| crystal | symmetry | system | method | remark | result |
|---|---|---|---|---|---|
| face-centered cubic Pt | - | dilute Mo impurity | ML-DFT-r2SCAN | - | solution energy relative to the elemental solute -1.8 eV |
| BaCoPuO6 | P21/c | - | ML-r²SCAN+U | - | estimated band gap 1.5 eV |
| amorphous Co87Ga13 oxide | - | - | ML-r²SCAN with HSE06's shift | a learned potential made the glass; this method failed a lab check | estimated Tauc optical gap 3.7 eV |
| Gd3Ni2Si2N3 | I4/mmm | (001) surface | ML-DFT-r2SCAN | - | surface energy per unit area 1.3 J/m2 |
| Ti4Te9Pb2S2 | P-3m1 | - | ML-DFT-r2SCAN | - | bulk modulus B 23 GPa |
| junction between AlGaN (Al fraction 0.9375) and InAlN (In fraction 0.3125) on a (10−10) GaN substrate | - | - | ML-HSE06 + SOC | this method failed a lab check | valence band offset (Al0.9375Ga0.0625N relative to In0.3125Al0.6875N) -0.5 eV |
| In2GePd41Pt9Rh3 | No. 26 | (021) surface | ML-DFT (LDA) | - | E_vac − EF 5.4 eV |
| Mn4Co4P2S3N | No. 139 | - | ML-r²SCAN+rVV10 | - | shear elastic modulus 48 GPa |